These calculated values have been blurred a little, so none is exact

approximate HSE06 predicts that Mg at a site normally held by Al adjacent to the N-on-O substitution in θ-Al2O3 (space group C2/m) has an association energy for Mg_Al(-1) + N_O(0) → Mg_Al–N_O(-1) of -0.62 eV.

approximate HSE06 gives the Li_Al-Zn_Al complex in w-AlN a pair binding energy for a Fermi level at the conduction band's bottom of -0.97 eV.